Estimated by a model fitted to DFT

P6/mmm NbB2(0001) on P21/c MoO2(10-1)
functional: ML-predicted r2SCAN+rVV10
work of separation: 3.74 J/m²

rock-salt NiO(100)/orthorhombic Sr3Sn2O7(100)
functional: ML-predicted r2SCAN+rVV10
work of separation: 1.11 J/m²

Im-3m W(100) on Pnma PtGe(001)
functional: ML-predicted r2SCAN+rVV10
work of separation: 4.3 J/m²

rhombohedral Sb2Te3(0001)/cubic ZnS(110)
functional: ML-predicted r2SCAN+rVV10
work of separation: 0.27 J/m²